Estimates from a network trained on simulations:

SbPS (P42/mnm, No. 136) by ML-r2SCAN+D4 → heat of formation 0.02 eV per atom
SrS(100) (Fm-3m) with a MoS2(0001) (R3m) overlayer by ML-r2SCAN+rVV10 with HSE06 band edges → valence band step from SrS to MoS2 -0.15 eV
Ge2CuPd2ZnAl2 (P-4m2) by ML-r2SCAN → B_0 126 GPa
Na6CdCl8 (Fm-3m), S on Cl's site by ML-DD-RSH-CAM (remark: further charges may be stable) → (1+/0) defect level above the top of the valence band 3.24 eV
amorphous Ge16Sb11Ga11Se62 by ML-r2SCAN+rVV10 (remark: a learned potential made the glass) → E_form -0.30 eV per atom
Si0.65625Ge0.34375–AlP heterointerface (substrate: Si0.5625Ge0.4375(001)) by ML-HSE06 with spin–orbit coupling (remark: this method failed a lab check) → conduction band step from Si0.65625Ge0.34375 to AlP -0.17 eV
1L PtTe2 on a Hf(0001) electrode by ML-r2SCAN+rVV10 → work of adhesion W_adh for rigid separation 2.05 J m-2
Ga2S3 (gallium(III) sulfide) (Cc, No. 9), Ti_Ga defect by ML-HSE06 (remark: further charges may be stable) → (1+/0) defect level above the top of the valence band 0.88 eV
Fe–Hf–B metallic glass (78 at.% Fe, 7 at.% Hf and 15 at.% B) by ML-r2SCAN (remark: a learned potential made the glass; the modulus is about 15% above a fully relaxed glass's) → Young's modulus (Y) 155 GPa
TaCuMg (Pnma, No. 62) by ML-r2SCAN → estimated VBM–CBM gap 0.00 eV
AlAs0.875Sb0.125–Al0.4375Ga0.5625As heterointerface (substrate: GaAs(001)) by ML-HSE06 with spin–orbit coupling (remark: this method failed a lab check) → conduction band step from AlAs0.875Sb0.125 to Al0.4375Ga0.5625As 0.32 eV
SrS2O5 (Pbcn, No. 60), Va_O defect by ML-DD-RSH-CAM (remark: further charges may be stable) → (1+/0) defect level above the top of the valence band 3.35 eV
CaTh(AsO4)2 (I-4, No. 82) by ML-HSE06 → estimated VBM–CBM gap 6.01 eV
body-centered cubic tungsten, dilute Hf impurity by ML-r2SCAN → heat of solution ΔH_sol from the pure element -0.17 eV
LiLu2CuSe4 (P21/c, No. 14) by ML-r2SCAN → heat of formation -1.64 eV per atom
Ca2Si2Mn3Ga (Cmcm, No. 63) by ML-r2SCAN → plasma energy 1.59 eV